# Approximate values from a learned model for known or invented materials

Q: What does ML-r²SCAN give for ZrGa2 on ZnO(10-10)?
A: The interfacial energy per unit area (γ_int) is -0.70 J/m².

Task: estimate the ML-r²SCAN result for TiGa3 on 6H-SiC(0001).
Answer: interfacial energy per unit area (γ_int) 1.54 J/m²

Task: estimate the ML-r²SCAN result for ScGa3 on AlGaN2(10-10).
Answer: interfacial energy per unit area (γ_int) 0.59 J/m²

Task: estimate the ML-r²SCAN result for ScAu on InAs(110).
Answer: interfacial energy per unit area (γ_int) -0.19 J/m²

Q: What does ML-r²SCAN give for Ti3Rh5 on Ge(111)?
A: The interfacial energy per unit area (γ_int) is 0.52 J/m².

Task: estimate the ML-r²SCAN result for Hf on InP(110).
Answer: interfacial energy per unit area (γ_int) -1.52 J/m²

Task: estimate the ML-r²SCAN result for RuB2 on ZnO(0001).
Answer: interfacial energy per unit area (γ_int) 0.57 J/m²

Task: estimate the ML-r²SCAN result for AuCu3 on CdS(10-10).
Answer: interfacial energy per unit area (γ_int) 0.89 J/m²

Q: What does ML-r²SCAN give for RhSb on Ga2AsP(001)?
A: The interfacial energy per unit area (γ_int) is 0.88 J/m².

Q: What does ML-r²SCAN give for LuSi on CdZnTe2(001)?
A: The interfacial energy per unit area (γ_int) is 0.02 J/m².

Q: What does ML-r²SCAN give for ZrNi2Ga on Ge(001)?
A: The interfacial energy per unit area (γ_int) is 0.37 J/m².

Task: estimate the ML-r²SCAN result for ZrOs2 on SiGe(110).
Answer: interfacial energy per unit area (γ_int) 0.34 J/m²

Q: What does ML-r²SCAN give for GdB2 on ZnO(000-1)?
A: The interfacial energy per unit area (γ_int) is -4.69 J/m².

Task: estimate the ML-r²SCAN result for RhTe2 on GaN(0001).
Answer: interfacial energy per unit area (γ_int) 1.40 J/m²

Task: estimate the ML-r²SCAN result for ScB12 on ZnS(110).
Answer: interfacial energy per unit area (γ_int) 1.57 J/m²

Task: estimate the ML-r²SCAN result for TiB on ZnO(000-1).
Answer: interfacial energy per unit area (γ_int) -2.63 J/m²

Task: estimate the ML-r²SCAN result for YSi on Ge(001).
Answer: interfacial energy per unit area (γ_int) 0.02 J/m²

Q: What does ML-r²SCAN give for PtSn4 on 3C-SiC(001)?
A: The interfacial energy per unit area (γ_int) is 1.43 J/m².

Q: What does ML-r²SCAN give for NbGe2 on ZnO(000-1)?
A: The interfacial energy per unit area (γ_int) is 1.12 J/m².

Q: What does ML-r²SCAN give for TiCu on GaP(001)?
A: The interfacial energy per unit area (γ_int) is -0.59 J/m².

Task: estimate the ML-r²SCAN result for CuAl2 on Ge(001).
Answer: interfacial energy per unit area (γ_int) 0.93 J/m²

Q: What does ML-r²SCAN give for EuSi2 on GaSb(110)?
A: The interfacial energy per unit area (γ_int) is -0.01 J/m².

Task: estimate the ML-r²SCAN result for Ni3Si on Ga2AsSb(001).
Answer: interfacial energy per unit area (γ_int) 1.11 J/m²

Task: estimate the ML-r²SCAN result for Cu2As on Si(111), with Sc segregation.
Answer: interfacial energy per unit area (γ_int) -0.14 J/m²

Q: What does ML-r²SCAN give for Sc5Si3 on H-terminated diamond(001)?
A: The interfacial energy per unit area (γ_int) is 1.76 J/m².

Task: estimate the ML-r²SCAN result for ScIr2 on SiGe(001).
Answer: interfacial energy per unit area (γ_int) -0.15 J/m²

Task: estimate the ML-r²SCAN result for NiB on GaP(001).
Answer: interfacial energy per unit area (γ_int) 0.99 J/m²

Q: What does ML-r²SCAN give for Nb6C5 on ZnTe(110)?
A: The interfacial energy per unit area (γ_int) is 1.36 J/m².

Q: What does ML-r²SCAN give for W5Si3 on F-terminated diamond(111)?
A: The interfacial energy per unit area (γ_int) is -3.39 J/m².

Task: estimate the ML-r²SCAN result for ZrB2 on AlN(000-1).
Answer: interfacial energy per unit area (γ_int) 2.18 J/m²

Q: What does ML-r²SCAN give for NbCr2 on 4H-SiC(000-1)?
A: The interfacial energy per unit area (γ_int) is 1.85 J/m².

Q: What does ML-r²SCAN give for α-FeSi2 on InAlP2(001)?
A: The interfacial energy per unit area (γ_int) is 1.71 J/m².